Machine-learning estimates for possibly hypothetical materials (not first-principles results):

| compound | method | remark | electron barrier [eV] |
|---|---|---|---|
| amorphous Nb0.5Zr0.5O1.64P0.41 on 4H-SiC | ML-r²SCAN with hybrid band edges | a learned potential made the glass; this method failed a lab check | -0.15 |